Estimated by a model fitted to DFT

Within ML-predicted HSE06, the Zr_Si-P_Si associate in β-silicon nitride is found to have a pairing energy (EF at the VBM, positive if bound) of 0.28 eV.

Within ML-HSE06, the Co_i-C_Si associate in diamond cubic silicon is found to have a pairing energy (neutral pair from neutral constituents, positive if bound) of 0.08 eV.

Within ML-predicted HSE06, the O_In-C_In associate in cubic indium oxide (remark: shallow levels aren't counted) is found to have a charge-state transition level (3+/2+) referenced to the VBM of 0.72 eV.

The N_i-P_O associate in monoclinic zirconia in P21/c was studied in ML-predicted HSE06 (remark: shallow levels aren't counted), where its charge-state transition level (0/2-) referenced to the VBM equals 3.4 eV.

Ga on O's site next to interstitial H in ceria (CeO2) in Fm-3m was studied in ML-estimated HSE06 (remark: shallow levels aren't counted), where its charge-state transition level (6+/4+) referenced to the VBM equals 1.5 eV.

Within ML-HSE06, Al-vacancy-assisted migration of Al-site Mo in zinc-blende aluminum arsenide (neutral charge state) is found to have a migration barrier of 2.33 eV.

The Co_i-Mg_Ga associate in IGZO in P2/m (ordered arrangement of the alloy atoms) was studied in ML-estimated HSE06, where its pairing energy ((Mg_Ga-Co_i)²⁺ from Mg_Ga⁰ + Co_i²⁺, positive if bound) equals 1.22 eV.

The P_Hf-Mg_Hf associate in m-hafnium oxide was studied in ML-predicted HSE06, where its pairing energy ((Mg_Hf-P_Hf)¹⁺ from Mg_Hf⁰ + P_Hf¹⁺, positive if bound) equals 0.98 eV.

Within ML-HSE06, the V_B-Sc_B associate in c-boron nitride (remark: shallow levels aren't counted) is found to have a charge-state transition level (2-/3-) referenced to the VBM of 3.74 eV.

Within surrogate HSE06, the Se_S-Mg_W associate in tungstenite (tungsten disulfide) in P63/mmc is found to have a pairing energy ((Mg_W-Se_S)¹⁻ from Mg_W¹⁻ + Se_S⁰, positive if bound) of 0.2 eV.

Within ML-predicted HSE06, the Fe_i-K_Al associate in alpha-alumina (remark: shallow levels aren't counted) is found to have a charge-state transition level (1+/0) referenced to the VBM of 2.3 eV.

Te-vacancy-assisted migration of Te-site C in zinc-blende ZnTe (2+ charge state) was studied in ML-estimated r2SCAN, where its migration barrier equals 1.64 eV.

Within estimated HSE06, Cl on As's site next to Cl on As's site in cubic BAs in F-43m (remark: shallow levels aren't counted) is found to have a charge-state transition level (2+/1+) referenced to the VBM of 0.9 eV.

K on Sn's site next to Mg on Sn's site in rutile SnO2 in P42/mnm was studied in ML-HSE06, where its pairing energy ((K_Sn-Mg_Sn)¹⁺ from K_Sn¹⁺ + Mg_Sn⁰, positive if bound) equals 2.4 eV.

Within ML-predicted r2SCAN, Pt hopping between interstitial positions in rhombohedral lanthanum aluminate (neutral charge state) is found to have a migration barrier of 1.41 eV.

Within estimated HSE06, Lu on Ga's site next to interstitial Ga in beta-Ga2O3 in C2/m is found to have a pairing energy ((Lu_Ga-Ga_i)³⁺ from Lu_Ga⁰ + Ga_i³⁺, positive if bound) of 0.3 eV.

Within surrogate HSE06, the Ni_Ga-C_N associate in wurtzite gallium nitride in P63mc (remark: shallow levels aren't counted) is found to have a charge-state transition level (0/1-) referenced to the VBM of 1.38 eV.

Within ML-predicted r2SCAN, Pt migration by the interstitial mechanism in ZnO in P63mc (wurtzite, charge +2) is found to have a migration barrier of 1.35 eV.

Within ML-HSE06, the N_i-Cr_i associate in cubic diamond (carbon) is found to have a pairing energy ((Cr_i-N_i)¹⁺ from Cr_i¹⁺ + N_i⁰, positive if bound) of 4 eV.

The Si_As-Cl_As associate in zinc-blende gallium arsenide was studied in ML-estimated HSE06, where its pairing energy (neutral pair from neutral constituents, positive if bound) equals 1.37 eV.

Within estimated HSE06, the Co_i-V_Zr associate in ordered Hf0.5Zr0.5O2 in Pc (ordered arrangement of the alloy atoms) is found to have a pairing energy ((V_Zr-Co_i)²⁻ from V_Zr⁴⁻ + Co_i²⁺, positive if bound) of 3.46 eV.

The Sr_In-Na_In associate in zinc-blende indium phosphide in F-43m was studied in ML-estimated HSE06 (remark: shallow levels aren't counted), where its charge-state transition level (1+/0) referenced to the VBM equals 0.19 eV.

The Te_O-C_O associate in rutile germanium dioxide was studied in ML-predicted HSE06, where its pairing energy ((C_O-Te_O)¹⁻ from C_O¹⁻ + Te_O⁰, positive if bound) equals 0.68 eV.

Mn on Al's site next to Zr on Al's site in wurtzite AlN in P63mc was studied in ML-HSE06 (remark: shallow levels aren't counted), where its charge-state transition level (2+/1+) referenced to the VBM equals 0.77 eV.